According to ML-r2SCAN meta-GGA, ordered Zn0.875Cd0.125GeP2 (#6) has an electronic permittivity of 10.5.
According to ML-r2SCAN meta-GGA, KSi3As3 (Pbam) has an electronic permittivity of 7.69.
At the ML-HSE06 hybrid DFT level, HfMn3O9 (Cc) shows an electronic permittivity of 5.32.
At the ML-r2SCAN meta-GGA level, NaMgVO4 (#63) shows an electronic permittivity of 3.26.
At the ML-HSE06 hybrid DFT level, Gd2O2Se (#139) shows an electronic permittivity of 5.52.
At the ML-HSE06 hybrid DFT level, SrZn3Ni2Se6O18 (#14) shows an electronic permittivity of 3.31.
According to ML-HSE06 hybrid DFT, SrCo(SO4)2 (C2/m) has an electronic permittivity of 2.61.
According to ML-r2SCAN meta-GGA, NaAu (Fm-3m) has an electronic permittivity by r2SCAN of 7.29.
According to ML-r²SCAN+U and HSE06, KScO2 (#129) has an electronic permittivity of 3.07.
At the ML-r2SCAN meta-GGA level, SnIF (P212121) shows an electronic permittivity of 4.81.
According to ML-r2SCAN meta-GGA, BaMg2Pb2O7 (#139) has an electronic permittivity of 4.97.
At the ML-r2SCAN meta-GGA level, Zn2BeTe3 (#36) shows an electronic permittivity by r2SCAN of 7.46.